# ML estimates for possibly hypothetical materials

compound & theory & remark & conduction band offset (insulator relative to the semiconductor) [eV] \\
\hline
InGaSb$_{2}$ channel with an amorphous AlO$_{0.33}$N$_{0.78}$ dielectric & ML-r2SCAN with hybrid band edges & a learned potential made the glass; this method failed a lab check & 2.22 \\